Estimates for ideal, clean interfaces

Mg3P2O8(011) (P21/c) deposited on HfO2(011) (Pbca); estimated r²SCAN+rVV10; separation work: 1.58 J/m^2
YGa2(0001) (P6/mmm) deposited on TiSi2(001) (Fddd); estimated r²SCAN+rVV10; separation work: 2.51 J/m^2